{"compound": "BaCuF7Fe", "space_group": "Cc, no. 9", "method": "ML-r2SCAN+U", "remark": "without LO-TO splitting", "highest-frequency Γ mode without LO–TO splitting [cm^-1]": 583}
{"compound": "B11C4Gd4Ni2", "space_group": "I-4m2, no. 119", "method": "ML-r²SCAN", "room-temperature resistivity [μΩ·cm]": 61}